Estimates, from a fitted model

Columns: ML-estimated Young's modulus [GPa]; ML-estimated highest zone-center phonon frequency [cm⁻¹]; ML-estimated modulus of rigidity [gigapascals]
Zr2Be2SnC2, 259, 780, 110
Si6Y, 130, 483, 53
SnC, 226, 644, 100
Yb2Si2Te7, 36.4, 404, 14
Nb7O6 (R-3m), 314, 535, 120
Mg1.7Ti1.3AlC2, 208, 659, 90
SrLi3Ca3Tb3Si5, 93, 360, 40
Ta0.76V0.24C, 501, 712, 210
Bi0.3Pb0.7, 29.6, 77.8, 11
Zr2O, 220, 432, 90
Fe3.37Ge0.63N0.86, 191, 590, 71
Ni4F3, 116, 465, 44
Ti0.8Ga0.2, 139, 287, 52
Ti6V4O7N3, 278, 640, 110
InAsO4, 116, 960, 45
Ag2Se0.9S0.1, 32.5, 244, 12
Nb3FeCu2Te2Se4, 84, 296, 32
Sr2GdTaO6 (Fm-3m, no. 225), 180, 797, 72